Surrogate-model predictions

Within estimated r2SCAN, Mg_int carrying total charge 0 in Y2O3 [Ia-3] (bixbyite) is found to have a migration barrier of 1.12 eV.
Within surrogate HSE06, the first-neighbour pair formed by the Pd_Si substitutional defect and one Na atom in an interstitial position in diamond cubic Si [Fd-3m] (remark: shallow levels aren't counted) is found to have a 0/-1 ionization level above the VBM of 0.94 eV.
Within surrogate HSE06, the nearest-neighbour configuration of a single Si atom replacing La and Ag on the La sublattice in hexagonal La2O3 is found to have a complex binding energy, Ag_La(0) + Si_La(+1) → Ag_La–Si_La(+1) of 0.57 eV.
Within ML-HSE06, Sr on the Hf sublattice and the Na_Hf substitutional defect on neighbouring sites in monoclinic HfO2 (remark: shallow levels aren't counted) is found to have a (0/-1) level measured from the valence band maximum of 0.88 eV.
Nb on the Al sublattice as a nearest neighbour of one Ti atom in place of a host Al atom in α-Al2O3 [R-3c] was studied in ML-predicted HSE06, where its neutral complex dissociation energy equals 0.59 eV.
Within ML-predicted r2SCAN, the Bi interstitial in charge state +3 in ZrO2 [P42/nmc] (tetragonal) is found to have a long-range migration barrier of 1.95 eV.
Within ML-estimated r2SCAN, P_O bound to a nearest-neighbour O vacancy [+3] in wurtzite BeO is found to have an activation energy for migration of 2.68 eV.
Within surrogate HSE06, Mn substituting for Al immediately neighbouring Mg substituting for Al in wurtzite AlN is found to have a binding energy (positive if they attract) (Mg_Al(-1) + Mn_Al(+2) → Mg_Al–Mn_Al(+1)) of 1.11 eV.